Task: estimate the ML-r²SCAN+rVV10 with HSE06 band edges result for Pbcn W2C(101) on Fm-3m LaP(100) (remark: this method failed a lab check).
Answer: Schottky barrier to the conduction band -0.45 eV